Output of a DFT surrogate for materials that may not exist:

Formula, Space group, Functional, Remark, Highest optical phonon frequency at Γ [1/cm]
LaAu3F12, R-3c, ML-DFT (r2SCAN), without LO-TO splitting, 637
ScAu3, Pmmn, ML-DFT (r2SCAN), without LO-TO splitting, 208
P(AsO3)(O2), Cc, ML-DFT (r2SCAN), without LO-TO splitting, 1184
Ca3Zn2O5, R-3m, ML-DFT (r2SCAN), without LO-TO splitting, 563
RbZnH3, P2_1/c, ML-DFT (r2SCAN), without LO-TO splitting, 1747
MgZr4Cu5Ir2, P-6m2, ML-DFT (r2SCAN), without LO-TO splitting, 276
GdAcO3, Pnma, ML-DFT (r2SCAN), without LO-TO splitting, 585
Mg2BeF6, P6_3/mmc, ML-r²SCAN+U, without LO-TO splitting, 866
Ba2CaO3, Immm, ML-DFT (r2SCAN), without LO-TO splitting, 375
PbLa2S4, Fd-3m, ML-r²SCAN+rVV10, without LO-TO splitting, 286
GeN, P3m1, ML-r²SCANh, without LO-TO splitting, 774
SrRe2O8, C2/m, ML-r²SCAN+U+rVV10, without LO-TO splitting, 1031
Ca2HfZrS6, P2_1/c, ML-r²SCAN+rVV10, without LO-TO splitting, 398
Ba3PoH6Pd, Pmmn, ML-r²SCAN+rVV10, without LO-TO splitting, 1792
HoNb3O6, C2/c, ML-DFT (r2SCAN), without LO-TO splitting, 716
CuGaSnTe4, I-4, ML-r²SCAN+rVV10, without LO-TO splitting, 208
Cd5TeSe4, I-4m2, ML-DFT (r2SCAN), without LO-TO splitting, 193
Zn3InGaSb4As4, I-42d, ML-HSEsol, without LO-TO splitting, 242
Rb2SrCeO4, P2/m, ML-r²SCANh, without LO-TO splitting, 508
Li6Mg2GeS6, P-1, ML-DFT (r2SCAN), without LO-TO splitting, 420
SrTe2Fe2N4, P4_2bc, ML-r²SCANh, without LO-TO splitting, 1358
Ba2CaF6, Cmce, ML-r²SCAN+U, without LO-TO splitting, 407
ZrGeVO6, P42nm, ML-r²SCAN+U, without LO-TO splitting, 811
PbZn26S27, F-43m, ML-DFT (r2SCAN), without LO-TO splitting, 339
La3ScAs3P, P-6m2, ML-DFT (r2SCAN), without LO-TO splitting, 267
Ca9V16Ga3W10, R-3m, ML-DFT (r2SCAN), without LO-TO splitting, 323
Sr3Ca2ZnO6, I4, ML-DFT (r2SCAN), without LO-TO splitting, 483
HfNbSi2N5, R3m, ML-r²SCANh, without LO-TO splitting, 941
Sr3Dy4Hf2Mn3O19, P-1, ML-r²SCAN+U, without LO-TO splitting, 762
Zr3Al4InSiCN9, C2, ML-DFT (r2SCAN), without LO-TO splitting, 869
CrTiBr6, P-31c, ML-r²SCAN+U+rVV10, without LO-TO splitting, 305
Li3MoN3, Cc, ML-DFT (r2SCAN), without LO-TO splitting, 945